Y5Rh4Ga(102) surface (space group P4/mmm, no. 123); ML-RPBE; adsorption energy of atomic hydrogen at the GGA-RPBE level -0.7 eV
amorphous In0.91Bi0.09O1.37N0.09; ML-DFT-r2SCAN (remark: a learned potential made the glass); total dielectric constant (electronic + ionic) 18